Machine-learning estimates, not calculations

According to ML-predicted HSE06, S replacing an O atom beside Be substituting for Hf in monoclinic HfO2 (P21/c) has a pair binding energy for a Fermi level at the conduction band's bottom of 1.53 eV.